Estimated by a model fitted to DFT

C (space group Fd-3m), nearest-neighbor pair of interstitial Mn and a Si_C substitution
functional: ML-predicted HSE06
remark: shallow levels aren't counted
0/-1 thermodynamic level below the CBM: 0.54 eV